Values estimated by a neural network for possibly hypothetical materials

We ran ML-r2SCAN with HSE06 band edges on Mg vacancy in Mg3BeO4 (space group Pmn21) (in the growth that favours it most) (remark: further charges may be stable) and found that its formation energy E_f of the defect with charge +1 for a Fermi level at the top of the valence band is 3.64 eV.
When monoclinic Y5GeS5 (space group C2/m, No. 12) is calculated with ML-r2SCAN+rVV10, the stiffness matrix element C33 is 154 GPa.
We ran ML-r2SCAN shifted to the HSE06 gap on rhombohedral CaZnS2 (space group R3m, No. 160) and found that its direct absorption edge (α = 10 μm⁻¹) is 4.20 eV.
When Nb2FePt3Ge4 (space group P-4m2) is calculated with ML-DFT-r2SCAN, the universal anisotropy is 0.49.
When orthorhombic Sr7Li6Zn7Sb16As (space group Pnma, No. 62) is calculated with ML-DFT-r2SCAN, the N(EF) is 0.119 per eV per atom.
When tetragonal Cr3MoP12Rh4W4 (space group P-42_1m, No. 113) is calculated with ML-DFT-r2SCAN, the atomization energy per atom is 5.13 eV atom⁻¹.
When tetragonal ZrTa4Zn2Ga (space group P4/mmm, No. 123) is calculated with ML-DFT-r2SCAN, the ε2 at 1.5 eV excluding the intraband (Drude) term is 27.2.
We ran ML-DFT-r2SCAN on orthorhombic YNbAlFeCo2Si3 (space group Cmmm, No. 65) and found that its largest site-resolved magnetic moment is 1.34 Bohr magnetons.
When tetragonal Ca4SbAsO (space group I4mm, No. 107) is calculated with ML-DFT-r2SCAN, the maximum harvesting FOM (e31,f)²/(ε_0ε_r) is 0.68 GPa.
We ran ML-DFT-r2SCAN on orthorhombic AlSnF7 (space group Imma, No. 74) and found that its modulus of elasticity in tension is 76 GPa.
We ran ML-DFT-r2SCAN on orthorhombic BiGaOSe2 (space group Pca2_1, No. 29) and found that its bulk modulus of elasticity is 36 GPa.
We ran ML-r2SCAN+rVV10 on tetragonal SrMgBi2 (space group P4/nmm, No. 129) and found that its ε2 at 1 eV excluding the intraband (Drude) term is 2.69.